Estimated by a model fitted to DFT

Task: estimate the surrogate r²SCAN+rVV10 result for tetragonal Mo3B2(100)/tetragonal YPO4(110) (remark: this method failed a lab check: work of separation).
Answer: work of separation 1.22 J/m²

Q: What does surrogate r²SCAN+rVV10 give for hexagonal Sr(0001)/orthorhombic BaZnF4(110) (remark: this method failed a lab check: work of separation)?
A: The work of separation is 1.95 J/m².

Q: What does surrogate r²SCAN+rVV10 give for Pnma TiSi(110) on C2/c MgGeO3(11-1) (remark: this method failed a lab check: work of separation)?
A: The work of separation is 1.67 J/m².

Task: estimate the surrogate r²SCAN+rVV10 result for tetragonal V3B2(110)/cubic TiCoSb(110) (remark: this method failed a lab check: work of separation).
Answer: work of separation 4.29 J/m²

Task: estimate the surrogate r²SCAN+rVV10 result for cubic Mo3Si(100)/trigonal CaZn2P2(0001) (remark: this method failed a lab check: work of separation).
Answer: work of separation 2.55 J/m²

Task: estimate the surrogate r²SCAN+rVV10 result for tetragonal V3B2(201)/cubic KZnF3(110) (remark: this method failed a lab check: work of separation).
Answer: work of separation 1.92 J/m²

Task: estimate the surrogate r²SCAN+rVV10 result for Fm-3m HfN(100) on Pm-3m TbMg(110).
Answer: work of separation 2.02 J/m²

Task: estimate the surrogate r²SCAN+rVV10 result for rhombohedral Bi(01-12)/cubic MgSe2(100) (remark: this method failed a lab check: work of separation).
Answer: work of separation 0.4 J/m²